Surrogate-model predictions

When Pm-3m YPt3(110) on Fm-3m K2Te(110) is calculated with surrogate r²SCAN+rVV10 (remark: this method failed a lab check: work of separation), the work of separation per unit area is 1.5 J m⁻².
When a CuAu(101)/Bi$_2$Te$_3$(0001) junction is calculated with surrogate r²SCAN+rVV10 (remark: this method failed a lab check: work of separation), the work of separation per unit area is 0.77 J m⁻².
When a HoRh(110)/BaZnF$_4$(010) junction is calculated with surrogate r²SCAN+rVV10 (remark: this method failed a lab check: work of separation), the work of separation per unit area is 1.06 J m⁻².
When a TaMoN(001)/Ta$_2$C(0001) junction is calculated with surrogate r²SCAN+rVV10, the work of separation per unit area is 3.11 J m⁻².
We ran surrogate r²SCAN+rVV10 on an YIr$_2$(111)/cubic ZnS(110) junction (remark: this method failed a lab check: work of separation) and found that its work of separation per unit area is 1.98 J m⁻².
When a Co$_2$MnGa(100)/Lu$_2$O$_3$(110) junction is calculated with surrogate r²SCAN+rVV10 (remark: this method failed a lab check: work of separation), the work of separation per unit area is 1.71 J m⁻².
When a Rh(110)/RbErS$_2$(10-11) junction is calculated with surrogate r²SCAN+rVV10 (remark: this method failed a lab check: work of separation), the work of separation per unit area is 1.4 J m⁻².
When a Ba$_2$PbO$_4$(112)/ThSiO$_4$(100) junction is calculated with surrogate r²SCAN+rVV10, the work of separation per unit area is 1.69 J m⁻².
When a TiSi$_2$(010) (Cmcm)/BaTe(100) junction is calculated with surrogate r²SCAN+rVV10 (remark: this method failed a lab check: work of separation), the work of separation per unit area is 0.97 J m⁻².
We ran surrogate r²SCAN+rVV10 on a Co$_2$MnSi(110)/Bi$_2$TeO$_5$(100) junction (remark: this method failed a lab check: work of separation) and found that its work of separation per unit area is 1.16 J m⁻².
We ran surrogate r²SCAN+rVV10 on an AlInP$_2$(001) [zincblende (100)]/Rb$_2$Se$_3$(010) junction and found that its work of separation per unit area is 0.57 J m⁻².
When a Ce(111)/ZrO$_2$(110) (polar orthorhombic hafnia type) stack is calculated with surrogate r²SCAN+rVV10 (remark: this method failed a lab check: a work of adhesion's change between two substrates), the interface separation energy is 2.05 J m⁻².
We ran surrogate r²SCAN+rVV10 on a TaON(111)/tetragonal BaTiO$_3$(100) junction and found that its work of separation per unit area is 1.35 J m⁻².
When Fm-3m Cu(111) on Cmcm YGe(001) is calculated with surrogate r²SCAN+rVV10, the work of separation per unit area is 2.22 J m⁻².
When a NbO(100)/CrB(010) junction is calculated with surrogate r²SCAN+rVV10, the work of separation per unit area is 6.37 J m⁻².
We ran surrogate r²SCAN+rVV10 on Cmc21 SrBi2Ta2O9(110) on I-42d CuAlSe2(101) and found that its work of separation per unit area is 1.26 J m⁻².
When a GeSe(001)/Sr$_3$V$_2$O$_8$(01-12) junction is calculated with surrogate r²SCAN+rVV10, the work of separation per unit area is 0.45 J m⁻².
When a NbIr(100)/TiTe$_2$(0001) junction is calculated with surrogate r²SCAN+rVV10, the work of separation per unit area is 2.01 J m⁻².
We ran surrogate r²SCAN+rVV10 on a Cs(111)/YAg(111) junction and found that its work of separation per unit area is 0.82 J m⁻².
We ran surrogate r²SCAN+rVV10 on a Tl(10-10)/Pd$_3$Te$_2$(021) junction and found that its work of separation per unit area is 1.44 J m⁻².
When a TaSi$_2$(0001)/Cd(0001) junction is calculated with surrogate r²SCAN+rVV10, the work of separation per unit area is 1.73 J m⁻².
We ran surrogate r²SCAN+rVV10 on a CuZn(110)/β-YF3-type YF$_3$(010) stack (remark: this method failed a lab check: a work of adhesion's change between two substrates) and found that its interface separation energy is 0.32 J m⁻².
When a Nb$_4$AlC$_3$(0001)/ZrTe$_5$(010) junction is calculated with surrogate r²SCAN+rVV10, the work of separation per unit area is 2.08 J m⁻².
We ran surrogate r²SCAN+rVV10 on a LaRh(010)/Ag$_3$AsSe$_3$(11-20) junction (remark: this method failed a lab check: work of separation) and found that its work of separation per unit area is 1.97 J m⁻².